# ML estimates for possibly hypothetical materials

Calculations on Hg2BiCsBr8 (No. 2) with ML-r²SCAN+rVV10 yield a hole mass of 2.99 m_e.
Calculations on Pr3O2F5 (Pnma) with ML-DFT-r2SCAN yield a hole mass of 4.1 m_e.
With ML-DFT-r2SCAN, we obtain for Rb2BaSe2C8N8 (No. 123) a hole mass of 2.17 m_e.
Calculations on TeRh2Au2SeS12 (No. 2) with ML-DFT-r2SCAN yield a hole mass of 1.22 m_e.